Surrogate-model predictions

surrogate HSE06 predicts that a nearest-neighbor pair of a Sc_Hf substitution and I in place of one O atom in m-HfO2 has a binding energy (positive if they attract) (I_O(+5) + Sc_Hf(+1) → I_O–Sc_Hf(+6)) of 2.19 eV.
ML-predicted HSE06 predicts that Y on B's site next to a vacancy of B in bulk hexagonal BN (remark: shallow levels aren't counted) has a E(-1/-2) − E_VBM of 3.88 eV.
estimated HSE06 gives N on Ge's site next to O on Ge's site in diamond-cubic Ge (Fd-3m) a complex binding energy for total charge -1 of 1.88 eV.
ML-r2SCAN gives vacancy-mediated Ca_Cd (V_Cd partner) in the -2 charge state in CdTe (F-43m) (zinc-blende) a kinetic barrier to long-range diffusion of 1.32 eV.
estimated HSE06 gives the Se_Si-Cr_i complex in diamond cubic Si (Fd-3m) (remark: shallow levels aren't counted) a transition level above valence band (+1/0) of 1.03 eV.
estimated HSE06 gives the P_O-Si_Zr complex in monoclinic ZrO2 (remark: shallow levels aren't counted) a +7/+5 ionization level above the VBM of 1.23 eV.
ML-predicted HSE06 gives a complex of substitutional N on the O site and one Fe atom in place of a host Al atom at nearest-neighbour separation in alpha-Al2O3 (R-3c) a binding energy of the -2 complex of -0.51 eV.
ML-predicted HSE06 predicts that a complex of C occupying one Ga site and a single N atom replacing Ga at nearest-neighbour separation in alpha-GaN (remark: shallow levels aren't counted) has a -1/-2 thermodynamic level below the CBM of 0.01 eV.